Neural-network predictions for known or invented materials (not first-principles results):

Re-Os-Ir compound Re2OsIr (space group P-6m2), (0001)-oriented surface by ML-r2SCAN => γ_surf 3.10 J/m2
InTaO4 (indium tantalum oxide) (space group P2/c), interstitial Cu atom by ML-DD-RSH-CAM (remark: further charges may be stable) => (0/1-) charge transition level above the VBM 5.78 eV
film of rhodium silicide on N-terminated diamond(111) by ML-r2SCAN with HSE06 band edges (remark: this method failed a lab check) => electron Schottky barrier 1.01 eV
Rb2LiGd2Ag5Br14(010) slab (space group Cc) by ML-r2SCAN+rVV10 => γ_surf 0.28 J/m2